Estimates from a network trained on simulations for known or invented materials.

* BaMg2Os2 (I4/mmm): ML-r²SCAN (remark: probably metallic, and in good metals electrons carry most of the heat) lower limit of lattice thermal conductivity 0.514 W/(m K)
* Ba2Pd (R-3m, #166): ML-r²SCAN (remark: probably metallic, and in good metals electrons carry most of the heat) lower limit of lattice thermal conductivity 0.200 W/(m K)
* BaRuGaN (P4/nmm, #129): ML-r²SCAN (remark: probably metallic, and in good metals electrons carry most of the heat) lower limit of lattice thermal conductivity 0.638 W/(m K)
* CaBeBr3Cl (P3m1, #156): ML-r2SCAN+rVV10 lower limit of lattice thermal conductivity 0.365 W/(m K)
* La3In4CuSn2Rh4 (Pmmn, #59): ML-r²SCAN (remark: probably metallic, and in good metals electrons carry most of the heat) lower limit of lattice thermal conductivity 0.558 W/(m K)
* Pd8Al17P4 (I4_1/a, #88): ML-r²SCAN (remark: probably metallic, and in good metals electrons carry most of the heat) lower limit of lattice thermal conductivity 1.06 W/(m K)
* SrAg2Sn (Fm-3m): ML-r²SCAN (remark: probably metallic, and in good metals electrons carry most of the heat) lower limit of lattice thermal conductivity 0.417 W/(m K)
* CaGd5ThNi (Immm, #71): ML-r²SCAN (remark: probably metallic, and in good metals electrons carry most of the heat) lower limit of lattice thermal conductivity 0.352 W/(m K)
* CaCr2In2 (I4/mmm, #139): ML-r²SCAN (remark: probably metallic, and in good metals electrons carry most of the heat) lower limit of lattice thermal conductivity 0.571 W/(m K)
* Zr9Sc4Co10Ni (P4/mmm): ML-r²SCAN (remark: probably metallic, and in good metals electrons carry most of the heat) lower limit of lattice thermal conductivity 0.97 W/(m K)
* Y3Zn8Ga8Ag5H3 (R32, #155): ML-r²SCAN (remark: probably metallic, and in good metals electrons carry most of the heat) lower limit of lattice thermal conductivity 0.793 W/(m K)
* Ba2Li6Tm3 (P-62m, #189): ML-r²SCAN (remark: probably metallic, and in good metals electrons carry most of the heat) lower limit of lattice thermal conductivity 0.330 W/(m K)